Approximate values from a learned model for materials that may not exist (not calculations)

a-Al$_{34}$Ti$_{17}$Se$_{49}$
functional: ML-r2SCAN
remark: a learned potential made the glass
static dielectric constant: 12.2